Machine-learning estimates, not calculations

## 4H-SiC [P63mc], Be on Si's site next to vanadium (V, which isn't a vacancy) on Si's site
estimated HSE results
binding energy (positive if they attract) (Be_Si(-2) + vanadium_Si(0) → Be_Si–vanadium_Si(-2)): 0.31 eV

## monoclinic alumina (Al2O3) [C2/m, no. 12], vacancy-assisted diffusion of substitutional selenium on oxygen sites, θ-phase, charge state -2
ML-estimated r²SCAN results
migration barrier: 4.61 eV

## wurtzite aluminum nitride, silicon-niobium pair (Si_Al–Nb_Al)
ML-predicted HSE results
binding energy (positive if they attract) (Nb_Al(-1) + Si_Al(+1) → Nb_Al–Si_Al(0)): 0.76 eV

## monoclinic hafnium oxide [P2_1/c, no. 14], iron-magnesium pair (Fe_i–Mg_Hf)
surrogate HSE results
binding energy (positive if they attract) (Mg_Hf(-2) + Fe_i(+1) → Mg_Hf–Fe_i(-1)): 1.23 eV